Surrogate-model predictions

Q: What does estimated r²SCAN+rVV10 give for tetragonal Ta3B2(110) covered by hexagonal Sm(0001)?
A: The ideal work of separation (W_sep) is 3.67 J/m².

Task: estimate the estimated r²SCAN+rVV10 result for FeB-type TiB(101) covered by hexagonal VP(10-10).
Answer: ideal work of separation (W_sep) 3.39 J/m²